VN(100)/monolayer α-In₂Se₃ (tetrahedral In down) junction | ML-r2SCAN+rVV10 with HSE06 band edges (remark: this method failed a lab check) | electron Schottky barrier 0.04 eV
NiSi₂(110)/monolayer InSe junction | ML-r2SCAN+rVV10 with HSE06 band edges (remark: this method failed a lab check) | electron Schottky barrier 0.52 eV